# Neural-network predictions

formula & space group & case & functional & remark & result \\
\hline
Sr$_{23}$Ca$_{9}$O$_{32}$ & P4/mmm, no. 123 & - & ML-r²SCAN & without LO-TO splitting & ω$_{max}$(Γ) 512 1/cm \\
GdAu$_{3}$O$_{6}$ & C2/m, no. 12 & - & ML-r²SCAN & - & m$_{h}$ 2.03 m_e \\
RbPrPbF6 & P21/m & at 300 K & ML-r²SCAN & - & κ$_{lat}$ without phonon-isotope scattering 1.23 W m-1 K-1 \\
FrPdNpSe$_{3}$ & Cmcm, no. 63 & - & ML-r²SCAN+rVV10 & - & unscreened plasma frequency 1.47 eV \\
Rh$_{3}$In & P6$_{3}$/mmc, no. 194 & (10$\bar{1}$0) surface & ML-r²SCAN & - & workfunction 4.63 eV \\
rhombohedral LaCuO$_{2}$ (01$\bar{1}$2)/cubic ZnSe (100) interface, lattice match 2 & - & - & ML-r²SCAN+rVV10 & this method failed a lab check & work of separation 0.79 J/m2 \\
YThSi$_{2}$ & R$\bar{3}$m, no. 166 & (0001) surface & ML-r²SCAN & - & E$_{surf}$ 1.42 J/m2 \\
non-crystalline Ti$_{0.67}$Nb$_{0.22}$B$_{0.11}$O$_{1.49}$N$_{0.37}$ & - & - & ML-r²SCAN+rVV10 & a learned potential made the glass & mass density 4.15 g/cm^3 \\
Ni$_{2}$P/Si (111) Schottky contact & - & - & ML-r²SCAN with HSE06 band edges & this method failed a lab check & barrier height Φ$_{Bn}$ 0.54 eV \\
Ni$_{2}$CuAg$_{4}$ & I4/mmm, no. 139 & - & ML-r²SCAN & - & estimated energy gap 0.00 eV \\
SrNbO$_{3}$ & Pm, no. 6 & (001) surface & ML-RPBE & - & RPBE-calculated carbon adsorption energy ΔE_C* 3.45 eV \\
NiAl (110)/calcite-type MgCO$_{3}$ (10$\bar{1}$4) & - & - & ML-r²SCAN+rVV10 with HSE06 band edges & - & barrier height Φ$_{Bn}$ 2.72 eV \\
LaMg$_{6}$ZrIn$_{11}$Pt$_{2}$ & I4/mmm, no. 139 & - & ML-r²SCAN & - & estimated energy gap 0.00 eV \\
Mg4VO5 & C2/m & - & ML-r²SCAN+U & - & shear modulus μ 131 GPa \\
film of hexagonal ZrNi$_{3}$ (0001) on SiO$_{2}$ (101) (P4$_{1}$2$_{1}$2) & - & - & ML-r²SCAN+rVV10 with HSE06 band edges & this method failed a lab check & barrier height Φ$_{Bn}$ 2.95 eV \\
Co$_{3}$PdC & I4mm, no. 107 & Co–Pd antisite pair, charge: 0 & ML-r²SCAN & - & ΔE for site exchange of a nearby atom pair 0.58 eV \\